Surrogate-model predictions

{"formula": "Pm-3m LiTl(100) on Fd-3m MgIn2S4(100)", "xc": "surrogate r²SCAN+rVV10", "remark": "this method failed a lab check: work of separation", "work of separation [J/m²]": 1.57}
{"formula": "Re(0001) coating on LaB₆(111) (calcium hexaboride structure)", "xc": "surrogate r²SCAN+rVV10", "remark": "this method has passed no lab check, and failed one on pairs that react", "work of separation [J/m²]": 3.1}